Source of all values: a machine-learned model estimating the named method's output, not calculations or measurements. Some random noise has been added.

The ML-estimated r2SCAN number for the relaxed work of separation (cost per unit area of detaching the film, with the impurity on the more favourable face) of the Cd(0001)-on-CaO(110) (rock salt structure) interface carrying 1.4e15 atoms/cm² of Cl (remark: not checked against measurements) is 0.5 J/m2.
Next is interstitial Au immediately neighbouring Fe substituting for Si in SiGe, where ML-estimated HSE06 puts the neutral-state binding energy at 2.2 eV.
Within ML-estimated r2SCAN+rVV10, the relaxed separation work for the Co(0001)/Ti-ended tetragonal perovskite-type PbTiO3(100) boundary decorated with Mn at a coverage of 0.58 ML (remark: this method failed a lab check: a work of adhesion's change between two substrates) comes to 2.0 J/m2.
The ML-estimated r2SCAN+rVV10 data give the relaxed work of separation (impurity left on the energetically preferred surface) for the Cu(111)/WSi2(001) (molybdenum disilicide structure) boundary decorated with an amount of F equivalent to 0.40 ML (remark: this method has passed no lab check, and failed one on pairs that react) as 0.3 J/m².
Next is an interstitial Pd atom immediately neighbouring one vanadium atom in an interstitial position in zinc-blende InP, where ML-estimated HSE06 puts the pair binding energy (energy of the isolated neutral defects minus that of the neutral pair) at 1.16 eV.
For reference, the ML-estimated r2SCAN interfacial dopant segregation energy for Ta at an interstitial site placed at the NbGe2 (CrSi2 type)-on-Si(001) interface (remark: an idealized interface) is -2.08 eV.
Note that the ML-estimated r2SCAN interfacial work of separation for a layer of Pd(001) on a substrate of rutile-type SnO2(101) with C at a coverage of 0.45 ML sandwiched between them (remark: not checked against measurements) is 0.8 J/m².
Note that the ML-estimated r2SCAN+rVV10 relaxed work of separation (impurity left on the energetically preferred surface) for Ag(111) bonded to SrO-ended cubic perovskite-type SrTiO3(001) with F at 7.7 atoms per nm² in between (remark: this method failed a lab check: a work of adhesion's change between two substrates) is about 1.4 J/m2.
Turning to the S interstitial located at the Ge(111)/Yb (fcc) boundary (remark: an idealized interface), the ML-estimated r2SCAN interface segregation energy (lowest-energy interface site minus semiconductor bulk site) amounts to -4.1 eV.
If you need the energy of segregation (dopant at the optimal interface site minus dopant in the semiconductor) for Hf2Au on Si(110) with one C atom in an interstitial position at the interface (remark: an idealized interface), ML-estimated r2SCAN gives -3.0 eV.
The work of adhesion (energy per area to part the interface into relaxed surfaces, leaving the impurity where the energy is lower) obtained with ML-estimated r2SCAN+rVV10 for a layer of Mg(0001) on a substrate of W-ended CuAl2-type W2B(001) with 9.2e14 atoms/cm² of F sandwiched between them (remark: this method has passed no lab check, and failed one on pairs that react) is 2.5 J/m2.
The ML-estimated r2SCAN result for the energy of segregation (dopant at the optimal interface site minus dopant in the semiconductor) of Cl at an interstitial site at the buried interface of NiSi-covered Ge(111) (remark: an idealized interface) is about -3.35 eV.
For reference, the ML-estimated r2SCAN interfacial segregation energy for an interstitial N atom at an interface site in the TiN/Si(111) stack (remark: an idealized interface) is about -2.31 eV.
For an interstitial Co atom as a nearest neighbour of the P_Si substitutional defect in Si (remark: all defects neutral), the defect-defect binding energy at the ML-estimated HSE06 level of theory is 0.89 eV.
The table lists the ML-estimated r2SCAN dopant segregation energy for Be substituting for Si at the interface of amorphous Y0.9Hf0.1O1.55 on SiGe3(001) (remark: an idealized interface; a learned potential made the glass) as about -0.5 eV.
The ML-estimated HSE06 result for the pairing energy (isolated neutral defects minus neutral pair, positive if bound) of the first-neighbour pair formed by Se substituting for N and interstitial Cu in BN (P63/mmc) is about 1.0 eV.
The entry for the first-neighbour pair formed by an extra H atom between lattice sites and Be on the Si sublattice in SiGe (F-43m) records the ML-estimated HSE06 pair binding energy (neutral charge states, negative if unbound) as 2.14 eV.
[ML-estimated HSE06] The binding energy (drop in energy from two distant neutral defects to one neutral pair) for a substitutional Mo atom next to the Sb_Si substitutional defect in Si is 1.70 eV.
